Estimated by a model fitted to DFT

- ZnGa2O4(111) (Fd-3m) grown on ZnO(0001)A (P6_3mc): ML-estimated r2SCAN+rVV10 work per unit area to separate the interface into two free surfaces 3.1 J/m²
- Pm-3m TbHg(111) on R-3m PdCoO2(0001): ML-estimated r2SCAN+rVV10 work per unit area to separate the interface into two free surfaces 4.63 J/m²
- TaN(100) (Fm-3m) grown on Mg2Ge(110) (Fm-3m): ML-estimated r2SCAN+rVV10 (remark: this method failed a lab check: work of separation) work per unit area to separate the interface into two free surfaces 1.49 J/m²
- Pd(111) on SnO2-ended BaSnO3(001) (cubic perovskite structure): ML-estimated r2SCAN+rVV10 (remark: this method failed a lab check: a work of adhesion's change between two substrates) reversible work per unit area to separate the interface into two free surfaces 1.87 J/m²
- Mo2C(010) (Pbcn) grown on NaN3(11-20) (R-3m): ML-estimated r2SCAN+rVV10 (remark: this method failed a lab check: work of separation) work per unit area to separate the interface into two free surfaces 1 J/m²
- Cmcm NiB(111) on P63/mmc Pt2Si3(10-10): ML-estimated r2SCAN+rVV10 work per unit area to separate the interface into two free surfaces 2.23 J/m²
- Ni(111)/LaScO3(010) stack: ML-estimated r2SCAN+rVV10 (remark: this method failed a lab check: a work of adhesion's change between two substrates) reversible work per unit area to separate the interface into two free surfaces 1.44 J/m²
- Na2HgO2(110) (I4/mmm) grown on Ag2BaSnS4(001) (I222): ML-estimated r2SCAN+rVV10 work per unit area to separate the interface into two free surfaces 0.34 J/m²
- HfH2(101) (I4/mmm) grown on GeO2(100) (P4_2/mnm): ML-estimated r2SCAN+rVV10 (remark: this method failed a lab check: work of separation) work per unit area to separate the interface into two free surfaces 2.34 J/m²
- La(001)/layered boron nitride-structured BN(0001) stack: ML-estimated r2SCAN+rVV10 (remark: this method failed its lab check) reversible work per unit area to separate the interface into two free surfaces 0.31 J/m²
- Cr2AlC(0001) (P6_3/mmc) grown on Al(100) (Fm-3m): ML-estimated r2SCAN+rVV10 work per unit area to separate the interface into two free surfaces 4.5 J/m²
- ZrB12(111) (Fm-3m) grown on KLaTe2(0001) (R-3m): ML-estimated r2SCAN+rVV10 (remark: this method failed a lab check: work of separation) work per unit area to separate the interface into two free surfaces 0.56 J/m²